Fm-3m Pt(111) on F-43m BN(110); ML-r2SCAN+rVV10 with HSE06 band edges (remark: this method failed a lab check); electron barrier 3.24 eV
Pb₅S₂I₆ (No. 12); ML-hybrid DFT (HSE06); electronic permittivity 6.59
LiPO3 (R-3); ML-DFT (r2SCAN) (remark: without LO-TO splitting); highest zone-center phonon frequency 1042 cm⁻¹
fluorite-type NiSi₂ (110)–Ga (010) interface; ML-r2SCAN+rVV10 (remark: this method failed a lab check); work of separation 2.01 J/m²
LaSc₀.₂₅Al₀.₇₅O₃/Pb₀.₅Ba₀.₅SnO₃ heterojunction (substrate: SrZr₀.₇₅Sn₀.₂₅O₃(001)); an ML model of a dielectric-dependent hybrid+SOC (remark: this method failed a lab check); electron barrier from the first layer into the second -2.82 eV
RbTcO₄ (No. 88); ML-DFT (r2SCAN); mean electron effective mass 3.5 electron masses
Fr3Sc2BiP2 (Cmce), (001) surface; ML-r2SCAN+rVV10; ionization potential 1.85 eV
CaZnNiC₂O₈ (No. 31); ML-DFT (r2SCAN) (remark: without LO-TO splitting); highest zone-center phonon frequency 1481 cm⁻¹